Estimates only: a machine-learned model predicted what each named method would give, and no value below is a calculation or measurement. Some random noise has been added.

The binding energy Eb (neutral defects, energy released on pairing) that surrogate HSE06 assigns to a vacancy of Si next to interstitial Au in zinc-blende SiGe (F-43m, an ordered alloy) is 3.5 eV.
Going by surrogate HSE06, the binding energy (positive if they attract) (between neutral defects) for a copper–scandium defect pair (Cu_Ge–Sc_i) in zinc-blende SiGe (F-43m, ordered mixed crystal) should be 2.4 eV.
What does surrogate HSE06 give for the Eb for neutral pair from neutral constituents (positive means attraction) of the La_Ge–Li_i center in α-Ge? about 1.5 eV.
Here the binding energy (positive if they attract) (between neutral defects) for an interstitial Ni atom neighboring a substitutional Al dopant (Ni_i–Al_Ge) in diamond-cubic germanium (Fd-3m) is given by surrogate HSE06 as 0.9 eV.
Evaluating the attachment energy (one extra neutral interstitial joining a neutral cluster, positive if bound) for interstitial ruthenium held at a vacancy with two Sb on neighbouring lattice sites in Ge with surrogate HSE06 gives 2.79 eV.
We consider a complex of one vacancy and four Be on adjoining lattice sites in diamond-cubic Ge (Fd-3m), for which the surrogate HSE06 total binding energy (neutral cluster relative to all its separate neutral parts, positive if bound) is about 2.7 eV.
The table lists the surrogate HSE06 sequential binding energy (energy with which the preformed neutral cluster holds one further neutral interstitial) for interstitial iron added to a complex of one vacancy and three Al on adjoining lattice sites in Ge as 2.3 eV.
At the surrogate HSE06 level, the interstitial binding energy (relative to the existing neutral cluster and a distant neutral interstitial, positive if bound) for the defect in germanium (Ge) made by adding boron at an interstitial site to the dopant-decorated vacancy In4V is 2.58 eV.
Property: E_bind (neutral pair from neutral constituents, energy cost of separating the pair); system: Co on Si's site next to interstitial F in zinc-blende SiGe (F-43m, an ordered alloy); surrogate HSE06 value: 0.8 eV.
Here the trap binding energy (last interstitial only, all species neutral, positive if trapped) for the complex formed when the sodium interstitial joins a dopant-vacancy complex of composition Bi2V in diamond cubic Si (Fd3̄m) is given by surrogate HSE06 as 1.7 eV.
For the complex formed when one vanadium atom in an interstitial position joins a vacancy with one Ga on neighbouring lattice sites in α-Ge, surrogate HSE06 gives the trapping energy (energy released when the neutral cluster binds one more neutral interstitial) as 3.39 eV.
The predicted E_bind (neutral defects, energy cost of separating the pair) for Hf on Ge's site next to Pt on Ge's site in diamond-cubic Ge (Fd-3m), using surrogate HSE06, is 0.9 eV.
Note on Ca on Ge's site next to Na on Si's site in zinc-blende SiGe (F-43m, an ordered alloy): complex binding energy for neutral defects (positive means attraction) with surrogate HSE06 is 3.2 eV.
Modelling the vacancy-centred Mg3CV cluster in diamond cubic Si (No. 227) with surrogate HSE06, one finds that the full dissociation energy (cost of separating the cluster into a vacancy and individual dopants, all neutral) is about 4.4 eV.
When interstitial Sc next to interstitial Ta in zinc-blende SiGe (F-43m, an ordered alloy) is treated with surrogate HSE06, the binding energy (positive if they attract) (between neutral defects) is 1.2 eV.
What does surrogate HSE06 give for the binding energy Eb for neutral pair from neutral constituents (> 0 is attractive) of a calcium-for-silicon substitution neighboring an antimony-for-germanium substitution in zinc-blende Si0.5Ge0.5 (an ordered alloy)? 1.8 eV.
